# Machine-learning estimates for known or invented materials (not calculations)

a-SnO2–GeO2–In2O3 (61.8 mol% SnO2, 25.8 mol% GeO2, 12.4 mol% In2O3) was studied in ML-r2SCAN (remark: a learned potential made the glass), where its dielectric constant κ (static) equals 13.7.

Zr2Mn3Si [P63/mmc] was studied in ML-r2SCAN, where its shear modulus G equals 89 GPa.

Within ML-r2SCAN, the Y impurity in Ni at T = 750 K is found to have an intergranular segregation free energy of -1.68 eV.

Within ML-r2SCAN+rVV10 with HSE06 band edges, the Hf(0001)–h-BN monolayer interface (remark: this method failed a lab check) is found to have an electron barrier height of 2.02 eV.

BaGa3SiNiAg12 [No. 198] was studied in ML-r2SCAN, where its plasma frequency equals 2.97 eV.

Within an ML model of a dielectric-dependent hybrid + spin-orbit coupling, the interface of SrTi0.75Sn0.25O3 with Sr0.5Pb0.5Zr0.25Ti0.75O3, (001) orientation, at the in-plane lattice constant of SrTiO3 (remark: this method failed a lab check) is found to have a conduction band offset (second layer relative to the first layer) of -0.13 eV.

Within ML-r2SCAN, a pair of Si_Ru and Ru_Si antisite defects in FeRu4Si [No. 166] (charge: 0) is found to have an E_f (close antisite pair) of 0.71 eV.

BiFeO3 [No. 11] was studied in ML-HSE06, where its electronic contribution to the dielectric constant equals 5.46.

Within ML-r2SCAN, PdCu4Zn3 [No. 71] is found to have a ΔH_f of -0.17 eV/atom.

Cr on Zn's site in Zn3BeTe4 [P-43m] was studied in ML-HSE06 (remark: further charges may be stable), where its E(0/-) - E_VBM equals 1.31 eV.

Within ML-r2SCAN, Cr3Ni3Te2Pd2 [No. 12] is found to have a shear modulus G of 39.7 GPa.

KNdW2O8 [No. 12] was studied in ML-r2SCAN+rVV10, where its CBM effective mass equals 3.7 m₀.

YPt2B2Sn [No. 139] was studied in ML-r2SCAN (remark: without LO-TO splitting), where its highest optical phonon frequency at Γ equals 771 cm^-1.

the interface of In0.875Al0.125P0.9375Sb0.0625 with Al0.875In0.125As, (001) orientation, at the in-plane lattice constant of InAs was studied in ML-HSE06 + spin-orbit coupling (remark: this method failed a lab check), where its valence band offset (first layer relative to the second layer) equals -0.01 eV.

Within ML-r2SCAN, the (10-14) Cs3B7O12 surface [No. 160] is found to have a γ_surf of 0.48 J/m².

a film of crystalline AlRu on amorphous Al2O3, with 2 O/nm² at the interface was studied in ML-r2SCAN (remark: a learned potential made the glass; this method failed a lab check), where its effective work function equals 4.48 eV.

the (110) spinel Ti2SiN4 surface was studied in ML-RPBE, where its RPBE ΔE_ads(*N) equals 1.09 eV.

Na3Cu4H9 [R-3m] was studied in ML-r2SCAN, where its bulk elastic modulus equals 48.4 GPa.

an amorphous SiO2–HfO2 dielectric stack incorporating a layer of Al–Te–O with cation fractions of 75% Al and 25% Te was studied in ML-r2SCAN (remark: a learned potential made the glass; this method failed a lab check; the HfO2 is largely crystalline), where its change in threshold voltage equals -0.069 V.

Within ML-r2SCAN+rVV10, CaYAuTe3 [No. 62] is found to have a CBM effective mass of 0.64 m₀.

Within ML-r2SCAN, Li2Zr4Ti2CrO15 [No. 2] is found to have a ΔH_f of -3.22 eV/atom.

Within ML-r2SCAN+rVV10, a-Si0.67Ta0.33O1.11N0.71 (remark: a learned potential made the glass) is found to have a Young's modulus of 123 GPa.

Within ML-r2SCAN+rVV10, Pb2CdO2Br2 [No. 12] is found to have an effective hole mass of 1.45 m₀.

Within ML-r2SCAN, Tm3TeS3 [No. 17] is found to have a bulk elastic modulus of 71 GPa.

the (110) CaCu4Al2 surface [No. 139] was studied in an ML model of the study of adsorption in HSE06+D4 (starting from r2SCAN's structures), where its COOH adsorption energy (HSE06+D4) equals -1.92 eV.

Within ML-r2SCAN, a Ti3AlC2/3C-SiC(100) Schottky contact is found to have an interface energy per unit area of -0.11 J/m².

Within ML-r2SCAN, Y6Zr16Cu6Bi5 [No. 107] is found to have a shear modulus G of 41.1 GPa.

Pnma SrCO3(100) on P42/mnm MnO2(101) was studied in ML-r2SCAN+rVV10 (remark: this method failed a lab check), where its work of separation per unit area equals 1.07 J/m².

Within ML-r2SCAN+rVV10, Co(0001) bonded to KMgF3(110) (cubic perovskite structure) (remark: this method failed a lab check) is found to have an interface separation energy of 0.60 J/m².

Within ML-DD-RSH-CAM, a manganese atom occupying a copper lattice site (Mn_Cu) in CuInZrSe3 [No. 63] (remark: further charges may be stable) is found to have an E(+/0) - E_VBM of 0.83 eV.

Within ML-r2SCAN, a film of largely disordered Pb3Ti on amorphous HfO2 (remark: a learned potential made the glass; this method failed a lab check) is found to have an effective work function of 3.83 eV.

Within ML-r2SCAN, a dilute Sn solute in Ti [P6/mmm] is found to have an enthalpy of dissolution of the solute from its elemental form of -1.07 eV.